README: all listed values are machine-learned estimates of what the stated method would give and should not be cited as calculations or measurements. Some random noise has been added.

The ML-predicted hybrid DFT (HSE06) functional places the incremental binding energy (separate cluster and interstitial minus the combined complex, all neutral) for a cluster of one Al substituted next to a vacancy in diamond-cubic germanium after capturing an interstitial Mn atom at about 3.0 eV.
This section concerns interstitial Pt next to interstitial Zn in BN (F-43m), whose binding energy (positive if they attract) (between neutral defects) in ML-predicted hybrid DFT (HSE06) is 2.4 eV.
With exchange and correlation described by ML-predicted hybrid DFT (HSE06), the binding energy E_b (energy released on pairing) for neutral defects for P on C's site next to interstitial Cr in 3C-SiC (F-43m) is 1.1 eV.
The ML-predicted DFT (r2SCAN) number for the dopant segregation energy (best interface site relative to the semiconductor interior, negative if the interface is preferred) of one Ti atom in an interstitial position at the junction of Au3Zn (relaxed from COD 1510522) and Si (111) (remark: an idealized interface) is about -1.13 eV.
We report the ML-predicted hybrid DFT (HSE06) E_bind (neutral defects, energy released on pairing) for the indium-vacancy pair (In_Al–V_O) in rhombohedral lanthanum aluminate as 1.5 eV.
The short answer is that the ML-predicted r2SCAN+rVV10 work of separation (relaxed, with the impurity staying on whichever surface gives the lower energy) for a layer of Rh (001) on a substrate of anti-rutile-structured Ti2N (111) with C at 10.1 atoms per nm² sandwiched between them (remark: this method has passed no lab check, and failed one on pairs that react) is 3.8 J/m2.
The ML-predicted r2SCAN+rVV10 functional places the relaxed separation work (lower of the values for leaving the impurity on the film or on the substrate) for Pt (001)/rutile-structured RuO2 (100) with 1.1e15 F atoms per square centimetre between film and substrate (remark: this method has passed no lab check, and failed one on pairs that react) at about 2.0 J/m2.
Here the film-substrate work of separation (including relaxation, with the impurity remaining on the surface where it is more stable) for the Nb (110)/rock salt-structured LiF (110) junction incorporating 10.5 atoms/nm² of N (remark: this method failed a lab check: a work of adhesion's change between two substrates) is given by ML-predicted r2SCAN+rVV10 as about 1.1 J/m2.
If ML-predicted DFT (r2SCAN) is used for an extra vanadium atom between lattice sites placed at the V2C-on-Si (100) interface (remark: an idealized interface), the resulting segregation energy (minimum dopant energy over interface sites minus its energy within the semiconductor) is about -2.3 eV.
ML-predicted hybrid DFT (HSE06) predicts the interstitial binding energy (relative to the existing neutral cluster and a distant neutral interstitial, positive if bound) for B at an interstitial site held at a vacancy decorated with three Mg on adjacent substitutional sites in diamond-cubic Ge (Fd-3m) to be about 2.2 eV.
We report the ML-predicted DFT (r2SCAN) interface segregation energy (lowest-energy interface site minus semiconductor bulk site) for In on a host lattice site at the interface of Si (111) with an overlayer of Pd5In3 (relaxed from COD 1539292) (remark: an idealized interface) as -2.3 eV.
For Sn (100)/TiSi2 (001) (C54 type) with Cl impurities at 6.8e14 cm⁻² between film and substrate (remark: this method has passed no lab check, and failed one on pairs that react), the ML-predicted r2SCAN+rVV10 relaxed separation work (lower of the values for leaving the impurity on the film or on the substrate) is about 0.4 J/m2.
Turning to a complex of a substitutional Nb impurity and a Hf interstitial in diamond-cubic Ge, the ML-predicted hybrid DFT (HSE06) E$_{bind}$ (positive if bound) for neutral defects amounts to 1.81 eV.
The ML-predicted DFT (r2SCAN) result for the best-site segregation energy of an interface between HfSn (relaxed from COD 2310242) and Ge (100) containing Bi at a site normally held by Ge (remark: an idealized interface) is -1.0 eV.
Density functional theory with ML-predicted hybrid DFT (HSE06) puts the binding energy (neutral pair from neutral constituents, positive if bound) for a Te_O-v_Ti pair in anatase TiO2 at 6.88 eV.
